Estimates for ideal, clean interfaces

tetragonal HfSiS(001) with a rhombohedral NiS(02$\bar{2}$1) overlayer | ML-r2SCAN+rVV10 | work of interfacial separation 0.7 J/m^2
hexagonal ScB$_2$(11$\bar{2}$0) with a marcasite-type CuSe$_2$(010) overlayer | ML-r2SCAN+rVV10 | work of interfacial separation 2.7 J/m^2
P4/mmm PdHg(110) on F-43m ZnTe(111)A | ML-r2SCAN+rVV10 (remark: this method failed a lab check: work of separation) | work of interfacial separation 0.8 J/m^2
WC-type MoP(10$\bar{1}$0) with a rhombohedral Bi(0001) overlayer | ML-r2SCAN+rVV10 | work of interfacial separation 0.8 J/m^2
cubic GaAs(100) with an α-Pa(110) overlayer | ML-r2SCAN+rVV10 (remark: this method failed a lab check: work of separation) | work of interfacial separation 3.1 J/m^2
orthorhombic HfSi(001) with a tetragonal Ti$_5$Te$_4$(110) overlayer | ML-r2SCAN+rVV10 | work of interfacial separation 1.6 J/m^2
P6/mmm HfB2(10-11) on P63/mcm Hf5Si3(10-10) | ML-r2SCAN+rVV10 | work of interfacial separation 4.3 J/m^2
I-4 Zr3Te(100) on P63/mmc Nb2GaC(0001) | ML-r2SCAN+rVV10 | work of interfacial separation 3.3 J/m^2
Be(0001) on O-ended PtCoO2(01−11) (delafossite structure) | ML-r2SCAN+rVV10 (remark: this method has passed no lab check, and failed one on pairs that react) | work of separation (WoS) 3.4 J/m^2
orthorhombic Au$_2$O$_3$(010) with a tetragonal Rb$_2$HgO$_2$(110) overlayer | ML-r2SCAN+rVV10 | work of interfacial separation 1.9 J/m^2
rhombohedral RbTbS$_2$(0001) with a tetragonal BaNb$_4$O$_6$(001) overlayer | ML-r2SCAN+rVV10 (remark: this method failed a lab check: work of separation) | work of interfacial separation 0.3 J/m^2
cubic BaTe(100) with a cubic CaTe(100) overlayer | ML-r2SCAN+rVV10 | work of interfacial separation 0.3 J/m^2
A15 Nb$_3$Au(110) with a hexagonal Co(10$\bar{1}$1) overlayer | ML-r2SCAN+rVV10 | work of interfacial separation 4.7 J/m^2
Be(0001) coating on ZnF$_2$(110) | ML-r2SCAN+rVV10 (remark: this method failed a lab check: a work of adhesion's change between two substrates) | work of separation (WoS) 0.7 J/m^2
Pnma Cs2S(001) on Pnma SrCaSn(001) | ML-r2SCAN+rVV10 | work of interfacial separation 0.9 J/m^2
orthorhombic Bi$_2$O$_2$S(110) with a rhombohedral Sb(01$\bar{1}$5) overlayer | ML-r2SCAN+rVV10 (remark: this method failed a lab check: work of separation) | work of interfacial separation 0.3 J/m^2